Estimates, from a fitted model

Ca$_{17}$Ge$_4$ is known to have a room-temperature ML-estimated formation energy of -0.44 eV/atom.
Reminder to self: ML-estimated ΔH_f of TlSe3 = -0.24 eV per atom.
We take the ML-estimated formation enthalpy of HfAl1.3Zn1.7 to be -0.47 eV per atom.
We note that Br$_6$Cs$_4$Zn (R$\bar{3}$c, no. 167) has an ML-estimated heat of formation of -1.8 eV/atom.
It is known that GaSe$_2$ has an ML-estimated formation enthalpy of -0.44 eV per atom.
The ML-estimated enthalpy of formation ΔH_f of DyCsO$_2$ is -3.04 eV atom⁻¹ (room temperature).